Surrogate-model predictions for materials that may not exist (not first-principles results):

Compound & Space group & Functional & Fraction of incident sunlight absorbed by an opaque specimen [%] \\
\hline
NbCo$_{6}$Cu$_{5}$ & P2/m & ML-DFT (r2SCAN) & 35.5 \\
CuAu$_{2}$Hg$_{2}$ & I4/mmm & ML-DFT (r2SCAN) & 23.4 \\
PtZn6Ge2 & P-3m1 & ML-DFT (r2SCAN) & 31.9 \\
RuTeSe$_{4}$ & C2/m & ML-r²SCAN+rVV10 & 52.8 \\
Ti2MnCoIr2Ga2 & P-4m2 & ML-DFT (r2SCAN) & 50.1 \\
VHf$_{6}$Ge & P4/mmm & ML-DFT (r2SCAN) & 40.5 \\
LaRhAs & I4$_{1}$md & ML-DFT (r2SCAN) & 49.7 \\
CeGaCd & P-62m & ML-DFT (r2SCAN) & 42.2 \\